Surrogate-model predictions (not calculations):

compound & space group & system & method & remark & result \\
\hline
tetragonal Pd5Cu2Ga & P4/mmm & (312)-oriented surface & ML-r²SCAN & - & work function 4.74 eV \\
a-TeO2-PbO-CaO (33 mol% PbO and 18 mol% CaO, balance TeO2) & - & - & ML-r²SCAN & a learned potential made the glass & static dielectric constant 17.9 \\